Machine-learning estimates, not calculations

When substitutional F on the O site directly beside substitutional La on the Hf site in polar orthorhombic HfO2 is calculated with ML-predicted HSE06 (remark: shallow levels aren't counted), the transition level below conduction band (+1/0) is 5.52 eV.